- NbN(10-10) [P-6m2] covered by RbCl(100) [Fm-3m]: ML-r²SCAN+rVV10 (remark: this method failed a lab check) work of separation W_sep 0.3 J/m2
- P63/mmc Ti(10-10) on P-6m2 WC(10-10), fit 2: ML-r²SCAN+rVV10 (remark: this method failed a lab check) work of separation W_sep 6.0 J/m2
- SiTe2(10-10) [P-3m1] covered by MgSe2(100) [Pa-3]: ML-r²SCAN+rVV10 (remark: this method failed a lab check) work of separation W_sep 0.3 J/m2
- Fddd TiSi2(001) on Pnma Ni2Si(100): ML-r²SCAN+rVV10 (remark: this method failed a lab check) work of separation W_sep 4.2 J/m2
- Ti5Si3(10-10) [P63/mcm] covered by PtTe(0001) [R-3m], coincidence cell 2: ML-r²SCAN+rVV10 (remark: this method failed a lab check) work of separation W_sep 2.4 J/m2
- AlSb(111)A [F-43m] covered by Cd(0001) [P63/mmc], coincidence cell 2: ML-r²SCAN+rVV10 (remark: this method failed a lab check) work of separation W_sep 0.9 J/m2
- Ca2SiO4(010) [Pnma] covered by SrF2(111) [Fm-3m], coincidence cell 2: ML-r²SCAN+rVV10 (remark: this method failed a lab check) work of separation W_sep 0.9 J/m2
- Pm-3m ScRh3(100) on I4/mcm CoSn2(110): ML-r²SCAN+rVV10 (remark: this method failed a lab check) work of separation W_sep 3.7 J/m2
- WS2(0001) [P63/mmc] covered by AlAs(110) [F-43m]: ML-r²SCAN+rVV10 (remark: this method failed a lab check) work of separation W_sep 0.2 J/m2
- Ge(110) [Fd-3m] covered by Zn2SiO4(11-20) [R-3], coincidence cell 3: ML-r²SCAN+rVV10 (remark: this method failed a lab check) work of separation W_sep 1.3 J/m2
- Rh(111) [Fm-3m] covered by SiC(110) [F-43m]: ML-r²SCAN+rVV10 (remark: this method failed a lab check) work of separation W_sep 4.2 J/m2
- P-3m1 CaMg2As2(10-11) on P42/mnm SnO2(110): ML-r²SCAN+rVV10 (remark: this method failed a lab check) work of separation W_sep 1.2 J/m2